Estimates, from a fitted model

Columns: ML-estimated hardness [gigapascals]; ML-estimated total thermal conductivity [W m⁻¹ K⁻¹]
PtS₃ 3.23, 19.8
MnNi₂Si 3.95, 27.5
Cr₂TbGe₂ 4.57, 4.99
Ag₂GeAs₂S₆ 1.13, 0.55
ZrAs1.18P0.4Se0.39 5.2, 4.91
Ga₂Ti 3.97, 27.4
Mn0.51Fe0.49TiO3 6.5, 2.98
Ga5Ge 2.55, 34.0
ZrTi₂Co₂As₄Pd₂ 6.6, 2.25
Co2Ge4Sc5 8.4, 3.15